{"formula": "trigonal CuBiTe (10-12) surface", "sg": "P-3m1, no. 164", "xc": "ML-DFT (r2SCAN)", "electron work function [eV]": 4.43}
{"formula": "monoclinic ZrPd2Zn2", "sg": "C2/m, no. 12", "xc": "ML-DFT (r2SCAN)", "elastic shear modulus [GPa]": 41.0}
{"formula": "orthorhombic AlF3", "sg": "Cmcm, no. 63", "case": "Be_Al, in the growth that favours it most", "xc": "ML-r²SCAN with HSE06 band edges", "remark": "further charges may be stable", "defect formation energy at mid-gap [eV]": 0.13}
{"formula": "CaRhCuAl5", "sg": "C2/m", "xc": "ML-DFT (r2SCAN)", "compression modulus [GPa]": 90}
{"formula": "Ga0.5625Al0.4375As–Ge heterointerface (substrate: Al0.0625Ga0.9375As(001))", "xc": "ML-HSE06 with spin–orbit coupling", "remark": "this method failed a lab check", "electron barrier from the first layer into the second layer [eV]": -0.30}
{"formula": "Sr3Cu3(PO4)4", "sg": "C2/c", "xc": "ML-DFT (r2SCAN)", "conduction-band effective mass [m0]": 22.6}
{"formula": "orthorhombic Sr3Au5", "sg": "Cmcm, no. 63", "xc": "ML-DFT (r2SCAN)", "ΔEf [eV per atom]": -0.80}
{"formula": "orthorhombic perovskite-type LaScO3(001)–Fe(110) interface", "xc": "ML-r²SCAN+rVV10 with HSE06 band edges", "Schottky barrier Φn [eV]": 1.89}